Estimated by a model fitted to DFT

| Formula | Symmetry | System | Theory | Result |
|---|---|---|---|---|
| CuAu-I ordered InGaAs2 | P-4m2 | Ca_In-Sc_Ga complex, an ordered alloy | ML-predicted HSE06 | binding energy (attraction positive) for Ca_In(-1) + Sc_Ga(0) → Ca_In–Sc_Ga(-1) -0.07 eV |
| zinc-blende InP | F-43m | Mn interstitial beside a Cr interstitial | ML-estimated HSE06 | equilibrium binding energy at the conduction band's bottom 0.59 eV |
| cubic Sc2O3 | - | vacancy left by a missing O atom as a nearest neighbour of a single Na atom replacing Sc | surrogate HSE06 | energy lowering upon pairing, Na_Sc(-1) + v_O(+2) → Na_Sc–v_O(+1) 1.21 eV |
| InGaZnO4 | P2/m | nearest-neighbour configuration of B on the In sublattice and Ga on the Zn sublattice, an ordered alloy | ML-predicted HSE06 | neutral binding energy 0.14 eV |
| C | Fd-3m | Mg occupying one C site and O at an interstitial site side by side | ML-predicted HSE06 | binding energy with the Fermi level at the conduction band's bottom -0.49 eV |
| hexagonal BN | - | B on N's site next to Mo on B's site | surrogate HSE06 | binding energy (positive if they attract) (B_N(0) + Mo_B(+1) → B_N–Mo_B(+1)) 3.61 eV |
| β-Ga2O3 | - | complex of an In atom occupying a Ga site and a N atom at an interstitial site | ML-estimated HSE06 | binding energy (positive if they attract) (between neutral defects) -0.07 eV |
| zinc-blende ZnSe | F-43m | complex of a single S atom replacing Se and substitutional In on the Zn site at nearest-neighbour separation | estimated HSE06 | binding energy associated with In_Zn(+1) + S_Se(0) → In_Zn–S_Se(+1) 0.11 eV |
| 4H-SiC | P63mc | As substituting for C directly beside an interstitial C atom | surrogate HSE06 | neutral-state association energy 1.18 eV |
| monoclinic HfO2 | - | As atom occupying an O site next to an O atom occupying a Hf site | ML-estimated HSE06 | energy gain upon As_O(-1) + O_Hf(-3) → As_O–O_Hf(-4) 1.48 eV |
| orthorhombic Si2N2O | - | nearest-neighbour pair of Y at a site normally held by Si and a vacancy left by a missing Si atom | surrogate HSE06 | pair binding energy for a Fermi level at mid-gap 0.63 eV |
| wurtzite AlN | P63mc | Mg_Al-Cr_i complex | estimated HSE06 | binding energy (positive if they attract) (Fermi level at mid-gap) 0.92 eV |
| α-GaN | - | Si on Ga's site next to interstitial Ni | ML-estimated HSE06 | equilibrium binding energy at mid-gap -0.23 eV |
| beta-Si3N4 | P63/m | Ge at a site normally held by Si directly beside a single Na interstitial | estimated HSE06 | binding energy with pair and constituents neutral 0.78 eV |
| hafnon, HfSiO4 | - | Be-on-Si substitution and Cd substituting for Si side by side | surrogate HSE06 | defect-pair binding energy for Be_Si(0) + Cd_Si(-1) → Be_Si–Cd_Si(-1) 1.33 eV |
| zinc-blende AlAs | F-43m | nearest-neighbor pair of a W_Al substitution and a Na_Al substitution | ML-predicted HSE06 | binding energy of the complex formed via Na_Al(-2) + W_Al(0) → Na_Al–W_Al(-2) 0.23 eV |
| zinc-blende GaAs | F-43m | Mg_Ga-Re_Ga complex | estimated HSE06 | binding energy in the neutral charge state 1 eV |
| sapphire (Al2O3) | - | nearest-neighbor pair of a Cl_O substitution and As substituting for Al | ML-HSE06 | binding energy, neutral complex from neutral partners 3.19 eV |
| diamond cubic Si | - | interstitial Mn atom immediately neighbouring the F-on-Si substitution | ML-HSE06 | fixed-charge binding energy (q = +1) 2.04 eV |
| zinc-blende CdTe | F-43m | Al on Cd's site next to Cl on Te's site | ML-estimated HSE06 | binding energy (positive if they attract) (Al_Cd(+1) + Cl_Te(+1) → Al_Cd–Cl_Te(+2)) -0.28 eV |
| bulk 2H-WS2 | - | one Se atom in place of a host S atom in the first coordination shell of one Se atom in place of a host S atom | estimated HSE06 | binding energy (positive if they attract) (Se_S(0) + Se_S(0) → Se_S–Se_S(0)) -0.1 eV |
| SiGe, ordered as zinc blende (the real alloy is random) | - | O on the Ge site next to substitutional P on the Si sublattice | ML-estimated HSE06 | binding energy (positive if they attract) (O_Ge(-2) + P_Si(+1) → O_Ge–P_Si(-1)) 1.6 eV |
| Hf0.5Zr0.5O2 in hafnia's polar orthorhombic form, with Hf and Zr in alternate (001) planes | - | scandium substituting for hafnium next to a zinc atom occupying a zirconium site | ML-predicted HSE06 | stabilization energy of the pair in Sc_Hf(0) + Zn_Zr(+1) → Sc_Hf–Zn_Zr(+1) 0.8 eV |
| zinc-blende ZnS | - | nearest-neighbor pair of a N atom at an interstitial site and Fe substituting for Zn | ML-predicted HSE06 | binding energy of the complex formed via Fe_Zn(+1) + N_i(+1) → Fe_Zn–N_i(+2) 0.09 eV |
| tetragonal rutile SnO2 | - | vacancy on the oxygen site beside lutetium on the tin site | estimated HSE06 | complex binding energy for total charge 0 0.76 eV |
| rhombohedral LaAlO3 | - | tin on the aluminum site beside chlorine at an oxygen site | ML-estimated HSE06 | binding energy, neutral complex from neutral partners 0.3 eV |
| wurtzite ZnO | - | single Ag atom replacing Zn in the first coordination shell of Hf substituting for Zn | surrogate HSE06 | binding energy (Fermi level at mid-gap) 1.06 eV |
| bixbyite Y2O3 | - | nearest-neighbor pair of a Fe interstitial and Nb on the Y site | ML-estimated HSE06 | charge-conserving binding energy for Nb_Y(0) + Fe_i(-1) + e⁻ → Nb_Y–Fe_i(-2) 0.7 eV |
| zinc-blende GaP | - | H_i interstitial beside In in place of one Ga atom | surrogate HSE06 | binding energy (positive if they attract) (In_Ga(0) + H_i(-1) → In_Ga–H_i(-1)) 0.09 eV |
| ceria (CeO2) | - | As substituting for O next to a Sr atom occupying a Ce site | ML-predicted HSE06 | binding energy (positive if they attract) (As_O(0) + Sr_Ce(-2) → As_O–Sr_Ce(-2)) 0.43 eV |